Surrogate-model predictions

[estimated r2SCAN+rVV10] C2/m NbAs2(20-1) covered by P-62m TaN(10-11): ideal work of separation = 2.21 J/m^2
[estimated r2SCAN+rVV10] Fm-3m CoSi2(110) on C2/c BiO2(100) (remark: this method failed a lab check: work of separation): ideal work of separation = 1.25 J/m^2
[estimated r2SCAN+rVV10] Re(0001)/WC-terminated W2C(110) (remark: this method has passed no lab check, and failed one on pairs that react): ideal work of separation = 5 J/m^2
[estimated r2SCAN+rVV10] P6_3/mmc Nb2AlC(0001) covered by Fm-3m CoSi2(110): ideal work of separation = 4.86 J/m^2
[estimated r2SCAN+rVV10] P21/m Pt6Si5(001) on Pnma Ni2Si(100): ideal work of separation = 3.39 J/m^2
[estimated r2SCAN+rVV10] Al(111)/CoSi(110) (remark: this method has passed no lab check, and failed one on pairs that react): ideal work of separation = 2.3 J/m^2
[estimated r2SCAN+rVV10] Pm-3m BaMoO3(111) covered by I4/mcm CuAl2(211): ideal work of separation = 2.41 J/m^2
[estimated r2SCAN+rVV10] Pm-3n Nb3Sn(110) covered by Fm-3m PtSn2(110): ideal work of separation = 3.02 J/m^2
[estimated r2SCAN+rVV10] C2/m Gd3BiO3(100) covered by I4/mcm W2B(001) (remark: this method failed a lab check: work of separation): ideal work of separation = 3.13 J/m^2
[estimated r2SCAN+rVV10] P-31m CdAs2O6(10-11) covered by Pnma GeS(100): ideal work of separation = 0.37 J/m^2
[estimated r2SCAN+rVV10] Pnma Sr2Si(100) on Pnma Mg2SiO4(010): ideal work of separation = 1.81 J/m^2
[estimated r2SCAN+rVV10] Pbcn W2C(010) covered by P6_3/mmc Tm(0001): ideal work of separation = 4.44 J/m^2